ML estimates for possibly hypothetical materials (not simulated directly).

ML-r²SCAN run on Zn3MgRh3 (C2/m) finished: mean atomic volume = 14.0 Å³/atom
ML-r2SCAN+U run on CsCdCrF6 (P-31c) finished: mean atomic volume = 18.8 Å³/atom
ML-r²SCAN run on Cs3Gd(BO3)2 (P-3m1) finished: mean atomic volume = 18.2 Å³/atom
ML-r²SCAN run on Ge2Ir12P7 (P-3) finished: mean atomic volume = 14.5 Å³/atom
ML-r2SCAN+rVV10 run on SrCaY2Te4 (P2/m) finished: mean atomic volume = 31.2 Å³/atom
ML-r²SCAN run on La2ScZnRh4Au (R3m) finished: mean atomic volume = 19.3 Å³/atom
ML-r²SCAN run on RuAg (P4/nmm) finished: mean atomic volume = 15.5 Å³/atom
ML-r2SCAN+U run on Cd3Ga2S6 (R3) finished: mean atomic volume = 24.4 Å³/atom
ML-r²SCAN run on ordered Sr0.2Ca0.8Au (P4/mmm) finished: mean atomic volume = 24.1 Å³/atom
ML-r²SCAN run on Cs2CoAgH6 (P-3m1) finished: mean atomic volume = 17.6 Å³/atom
ML-r2SCAN+U run on Mg2MnO3 (P-3m1) finished: mean atomic volume = 9.80 Å³/atom
ML-r2SCAN+U run on RbNiSbF6 (P3) finished: mean atomic volume = 16.6 Å³/atom